Surrogate-model predictions for known or invented materials.

According to ML-HSE06, BiI3O9 (space group P2_1/c, #14) has a predicted E_g of 4.4 eV.
According to ML-r²SCAN with HSE06's shift, melt-quenched amorphous As6Ge20Se74 (remark: a learned potential made the glass; this method failed a lab check) has a predicted optical band gap (Tauc) of 1.7 eV.
According to ML-r²SCAN+rVV10 with HSE06 band edges, the 1T-TaS2/single-layer PtS2 junction (remark: this method failed a lab check) has a barrier height Φ_Bn of 1.0 eV.
According to ML-r2SCAN, crystalline CuNi on amorphous ZrO2 with 4.5 O/nm² between them (remark: a learned potential made the glass; this method failed a lab check) has an effective work function of 5.4 eV.
According to ML-RPBE, a (112)-oriented AsGaY surface (space group I4_1md, #109) has a H adsorption energy (RPBE) of -0.1 eV.
At the ML model of a learned potential level, melt-quenched amorphous As12Ge14Te74 shows a mass per unit volume of 5.4 g cm⁻³.
At the ML-r²SCAN+rVV10 level, the Ni(110)/single-layer WSe2 junction shows an unrelaxed work of adhesion of 1.2 J/m2.
According to ML-HSE06, the (010) surface plane of strontium zincate (SrZnO2) (space group Cmcm, #63) (from the bulk band edges) has a VBM depth below vacuum of 5.9 eV.
According to ML-r2SCAN, Ca2Si3 (space group Imm2, #44) has a shear modulus of 37 GPa.
According to ML-r²SCAN+rVV10, TaTe6Ti2 (space group C2/m, #12) has a bulk modulus B_0 of 32 GPa.
According to ML-r2SCAN, a (103)-oriented Eu5HSn3 surface (space group I4/mcm, #140) has a r²SCAN ΔE_ads(H) of -0.6 eV.
At the ML-r²SCAN on a learned potential's paths level, Sr migration by the interstitial mechanism in Sr3SnO (space group Pm-3m) (charge: 2, path: the easiest) shows a migration energy ΔE_m of 0.2 eV.